ML-r2SCAN+rVV10 predicts that a-Sn20Te37S43 (at.%) (remark: a learned potential made the glass) has a ρ of 4.63 g/cm3.
ML-r2SCAN+rVV10 gives a-ZnO–Y2O3–B2O3 (95.3 mol% ZnO, 4.2 mol% Y2O3, 0.5 mol% B2O3) (remark: a learned potential made the glass) a modulus of elasticity in tension of 88 GPa.
ML-r2SCAN+rVV10 predicts that 1L ZrS2/Cd (10-10) has an unrelaxed work of adhesion of 0.52 J m⁻².
ML-r2SCAN+rVV10 gives LiBrCl4 in No. 15 a formation energy of -0.80 eV atom⁻¹.
ML-r2SCAN+rVV10 gives Sn (110) [I4_1/amd] on a GaAs (100) [F-43m] substrate (remark: this method failed a lab check) a work of separation W_sep of 1.27 J m⁻².
ML-r²SCAN predicts that Ba9Ca2CuSi6O24 in No. 164 has a mh* of 18.1 m0.
ML-r²SCAN gives Hf5In2B8 in R-3m a shear elastic modulus of 111 GPa.
an ML model of a learned potential gives amorphous Te24Ge25Ga11S40 a ρ of 4.05 g/cm3.
ML-r²SCAN predicts that the (0001) surface of As2O5 in P321 has a γ_surf of 0.75 J m⁻².
ML-r2SCAN with HSE06's shift gives a-Al0.55Zr0.29Si0.16O0.64N0.72 (remark: a learned potential made the glass; this method failed a lab check) an estimated optical gap E_opt from Tauc extrapolation of 3.70 eV.
ML-r²SCAN gives a-In13As40Te27Se20 (at.%) (remark: a learned potential made the glass) an ε(0) of 20.1.
ML-r²SCAN gives TlGa2AlAs4 in No. 82 an average lattice thermal conductivity κL at 300 K without isotope scattering (Boltzmann transport equation, r2SCAN) of 10.6 W/m-K.
ML-HSE06 predicts that a-(La2O3)0.397(SiO2)0.529(Al2O3)0.037(Sc2O3)0.037 (remark: a learned potential made the glass) has an estimated bandgap with tail states of 5.56 eV.
ML-r²SCAN predicts that K5CuTi2O7W5 in No. 2 has a formation energy of -1.53 eV atom⁻¹.
ML-r2SCAN+rVV10 gives Au(001) on RuB2(210) (ruthenium diboride structure) (remark: this method failed a lab check) a work of separation W_sep of 2.70 J m⁻².
ML-r²SCAN gives HfMg21Ti3In7Pd4 in No. 1 a plasma frequency ωp of 2.26 eV.
ML-r²SCAN predicts that FeZn3 in No. 225 has a direction-averaged coefficient of linear thermal expansion (CLTE) at 300 K of 18.4 ×10⁻⁶ K⁻¹.
ML-r²SCAN predicts that Tb3AlC (100) in No. 221 has a γ_surf of 1.16 J m⁻².
an ML model of the study of a defect (r2SCAN+rVV10, against HSE06's band edges) predicts that Sc_i in ZnTe in No. 181 (remark: further charges may be stable) has a defect formation energy (DFE) with EF at the center of the band gap, under defect-favoring growth conditions of 1.97 eV.
ML-r²SCAN predicts that Zr2Ru (041) in No. 64 has a work function Φ of 3.56 eV.
ML-r2SCAN with hybrid band edges gives an a-Ca0.7Be0.3O/GaAs gate stack (remark: a learned potential made the glass; this method failed a lab check) a conduction-band offset ΔEc (barrier for electrons) of 1.81 eV.
ML-PBE0 gives GeZr3O8 in No. 121 an electronic part of the relative permittivity (εel) of 4.44.
ML-r2SCAN+rVV10 with HSE06 band edges gives the AlN (0001)B [P6_3mc]/Y2O3 (110) [Ia-3] heterointerface a valence band offset ΔEv (positive if lower in the substrate) of 0.90 eV.
ML-r²SCAN gives ScVEu in Pnma a ρ(300 K) of 113 uOhm cm.
ML-r²SCAN predicts that a-Si52N48 (ρ = 2.385 g/cm³) (remark: a learned potential made the glass) has an ε(0) of 9.3.
ML-r2SCAN+rVV10 with HSE06 band edges predicts that Sr2OSe (001) [P4/nmm] with a Bi4Se3 (0001) [R-3m] overlayer (remark: this method failed a lab check) has an Ec − EF at the interface of 2.44 eV.
ML-r²SCAN gives Hf2C in No. 227 (remark: without LO-TO splitting) a highest optical phonon frequency at Γ of 636 1/cm.
ML-HSE06 gives KBa3Pr3TaIr4 in No. 216 (remark: 4f levels left out) an estimated electronic band gap of 0.00 eV.
ML-r2SCAN+U+rVV10 predicts that Cs2V2MoF12 in No. 15 (remark: without LO-TO splitting) has a highest optical phonon frequency at Γ of 649 1/cm.
ML-r2SCAN with hybrid band edges predicts that amorphous Y0.6Tm0.4O1.5 on 4H-SiC (remark: a learned potential made the glass; this method failed a lab check; 4f levels left out) has a conduction-band offset ΔEc (barrier for electrons) of -0.09 eV.
ML-r2SCAN with HSE06's shift gives amorphous C94Mg6 oxide (remark: a learned potential made the glass; this method failed a lab check) an estimated optical gap E_opt from Tauc extrapolation of 6.41 eV.
ML-r2SCAN+rVV10 gives the interface between TiN (001) and RhSi (110) (remark: this method failed a lab check) a work of separation W_sep of 1.67 J m⁻².